crystal  space group  case  theory  remark  result
MgCdSe2  I-42d  V on Mg's site  ML-DD-RSH-CAM  further charges may be stable  (+1/0) donor level above the valence band 1.95 eV
Cs3InAs2  Pbca  -  ML-r2SCAN+rVV10  -  formation energy from the elements -0.60 eV atom⁻¹